Please note that all values here are machine-learned estimates of the indicated method's results, not actual calculations or measurements. Some random noise has been added.

Using ML-predicted hybrid DFT (HSE06), we find that the interstitial trapping energy (energy before capture minus energy after, neutral charge states throughout) for the complex formed when a single Fe interstitial joins a single TeV defect in diamond-cubic Ge (Fd-3m) is 3.1 eV.
Note on fluorite-type CoSi₂ (110) covered first with Mg at 4.2 atoms per nm² and then with Sb (0001) (remark: not checked against measurements): relaxed separation work with ML-predicted DFT (r2SCAN) is 0.74 J m⁻².
At the ML-predicted DFT (r2SCAN) level, the segregation energy for a single P atom replacing Si at the interface between IrGa and SiGe (110) (remark: an idealized interface) is -1.1 eV.
For one Co atom in an interstitial position at the Er₃Si₅/Ge (110) interface (remark: an idealized interface), we find the ML-predicted DFT (r2SCAN) interfacial segregation energy to be about -2.34 eV.
Evaluating the relaxed work of separation for Bi (0001) deposited over 13.3 atoms of O per square nanometre on B-ended aluminium diboride-type ZrB₂ (0001) (remark: this method has passed no lab check, and failed one on pairs that react) with ML-predicted r²SCAN+rVV10 gives 0.5 J m⁻².
The value we adopt for the ML-predicted hybrid DFT (HSE06) pairing energy (energy released on pairing) for neutral defects of a substitutional molybdenum atom paired with a chlorine interstitial defect in diamond-cubic germanium is 1.0 eV.
The ML-predicted DFT (r2SCAN) result for the interface segregation energy (referenced to the dopant inside the semiconductor, negative if the best interface site attracts it) of the In_Si substitutional defect at the Zn/Si (110) interface (remark: an idealized interface) is about -1.4 eV.
For reference, the ML-predicted r²SCAN+rVV10 film-substrate work of separation (including relaxation, with the impurity remaining on the surface where it is more stable) for W (110) deposited over 1/2 ML of N on anti-CdI2-type Nb₂C (0001) (remark: this method has passed no lab check, and failed one on pairs that react) is about 4.33 J m⁻².
ML-predicted hybrid DFT (HSE06) predicts the Eb for neutral pair from neutral constituents (> 0 is attractive) for a Cr interstitial paired with an O interstitial in ZnTe (F-43m, No. 216) to be about 3.4 eV.
For a system consisting of Cr on Al's site next to S on O's site in α-Al2O3 (R-3c), the ML-predicted hybrid DFT (HSE06) binding energy of the complex for neutral pair from neutral constituents (positive = bound) is 1.3 eV.
